orthorhombic Sn₂ZnEu₂ (Cmc2₁) was studied in ML-DFT (r2SCAN), where its R at λ = 650 nm equals 48.5 %.
tetragonal Sr₂Ge₃SnAl₄ (P4̄m2) was studied in ML-DFT (r2SCAN), where its R at λ = 650 nm equals 50.8 %.